Values estimated by a neural network for materials that may not exist:

Calculations on Hf on Sc's site in ScVO4 (space group Cmcm) with ML-DD-RSH-CAM (remark: further charges may be stable) yield a transition level above valence band (+1/0) of 4.33 eV.
With ML-r2SCAN+rVV10, we obtain for triclinic C12H23Al2NO (space group P-1) a mean electron effective mass of 4.9 m_e.
Calculations on Fm-3m RbF(100) on I-42d CuGaS2(101) with ML-r2SCAN+rVV10 (remark: this method failed a lab check) yield a work of separation of 0.32 J/m².
Calculations on tetragonal Th3CaC2 (001) (space group I4/mmm) with ML-r2SCAN meta-GGA yield a work function of 2.78 eV.